{"compound": "sodium hafnium tantalum nitride NaHf₂TaN₄", "space_group": "#74", "system": "(1 0 1) face", "method": "ML-DFT (r2SCAN)", "WF [eV]": 2.13}
{"compound": "SbRuB₄ (0 1 2) surface", "space_group": "#59", "method": "ML-DFT (r2SCAN)", "WF [eV]": 4.78}